Machine-learning estimates, not calculations

| Crystal | Space group | Case | Method | Association energy for Be_Al(-1) + H_i(-1) → Be_Al–H_i(-2) [eV] |
|---|---|---|---|---|
| α-Al2O3 | R-3c | H_i defect adjacent to Be at a site normally held by Al | surrogate HSE06 | -0.3 |